Rough figures, taken from calculations and perturbed at random

[approximate HSE06] wurtzite AlN, Be_Al-Mg_Al complex: energy lowering upon pairing, Be_Al(0) + Mg_Al(0) → Be_Al–Mg_Al(0) = -0.02 eV
[approximate HSE06] Si2N2O (space group Cmc21), vacant O site immediately neighbouring a single Al atom replacing Si: binding energy (positive if they attract) (Al_Si(-1) + v_O(+2) → Al_Si–v_O(+1)) = 2.38 eV
[approximate HSE06] theta-Al2O3, F on O's site next to interstitial H: pair binding energy (F_O(+1) + H_i(-1) → F_O–H_i(0)) = 1.04 eV
[approximate HSE06] sphalerite-type CdTe, F_Te-V_Cd complex: binding energy with the Fermi level at the conduction band's bottom = 1 eV
[approximate HSE06] 4H-SiC, C interstitial and O at an interstitial site side by side: fixed-charge binding energy (q = -2) = 2.05 eV
[approximate HSE06] c-BAs, Si on As's site next to a vacancy of As (remark: Si_As–v_As(-2) can rearrange into a lower defect; v_As(-1) can rearrange into a lower defect): binding energy evaluated at the conduction band's bottom = -0.84 eV
[approximate HSE06] silicon, nearest-neighbour pair of substitutional C on the Si site and a single Pt atom replacing Si: energy lowering upon pairing, C_Si(0) + Pt_Si(0) → C_Si–Pt_Si(0) = 0.88 eV
[approximate HSE06] beta-Ga2O3, one Ge atom in place of a host Ga atom and the V_O defect on neighbouring sites (remark: Ge_Ga–v_O(+3) has rearranged away from the named sites): equilibrium binding energy at mid-gap = -0.89 eV
[approximate HSE06] alpha-quartz SiO2 (space group P3221), B atom occupying a Si site beside an As_Si substitution (remark: the host may rearrange around As_Si–B_Si(-2)): binding energy for E_F pinned at the conduction band's bottom = -0.29 eV
[approximate HSE06] HfZrO4 (space group Pc), complex of the Al_Zr substitutional defect and W at a site normally held by Hf at nearest-neighbour separation, an ordered alloy: energy gain upon Al_Zr(-1) + W_Hf(-2) → Al_Zr–W_Hf(-3) = -0.03 eV
[approximate HSE06] C (space group Fd-3m), Si on C's site next to Si on C's site: binding energy (positive if they attract) (Si_C(0) + Si_C(0) + h⁺ → Si_C–Si_C(+1)) = -2.26 eV
[approximate HSE06] InGaZnO4 (space group P2/m), F replacing an O atom next to substitutional Sn on the Ga sublattice, an ordered alloy: binding energy for E_F pinned at the conduction band's bottom = -0.22 eV